Estimates, from a fitted model

Columns: ML-estimated mean atomic volume [Å³]; ML-estimated formation enthalpy [eV/atom]
Ta0.6Ag0.4: 17.64 0.09
InVH2O5: 11.15 -1.8
BaSrVP2O9: 13.40 -3.0
Be2Eu2P3: 19.55 -1.0
Er0.2Lu0.8CoO3: 10.13 -2.6
SrLaCuS3: 23.1 -2.0
Rb3TmBi6I3Cl21: 31.8 -1.3
H5C6SeI3: 18.10 0.09
Ta3OsS6: 17.41 -1.1
In5O5F: 15.20 -1.8
SrCa2H8Ru: 11.65 -0.60
Cs2CaN12: 18.04 -0.01
Y6Mg23: 25.1 -0.08
Bi2RuC3O3F13: 14.32 -2.0
La3Ta2O2N5: 14.31 -2.1
Al2Cs2Cr2O7: 16.38 -2.7